Estimated by a model fitted to DFT

{"formula": "monoclinic HfO2", "case": "C_Hf-Mo_Hf complex", "xc": "estimated HSE06", "binding energy of the -4 complex [eV]": 0.68}
{"formula": "4H-SiC", "case": "As_Si-Cu_i pair", "xc": "ML-estimated HSE06", "binding energy (positive if they attract) (between neutral defects) [eV]": 1.2}
{"formula": "wurtzite GaN", "case": "substitutional Cu on the Ga site with the As_N substitutional defect as its nearest neighbour", "xc": "surrogate HSE06", "binding energy for E_F pinned at mid-gap [eV]": 0.96}
{"formula": "theta-Al2O3", "sg": "C2/m", "case": "Sb on the Al sublattice directly beside an interstitial H atom", "xc": "ML-estimated HSE06", "fixed-charge binding energy (q = +3) [eV]": -1.15}
{"formula": "diamond cubic Si", "case": "S-on-Si substitution in the first coordination shell of an interstitial Na atom", "xc": "estimated HSE06", "pair binding energy at total charge 0 [eV]": 0.78}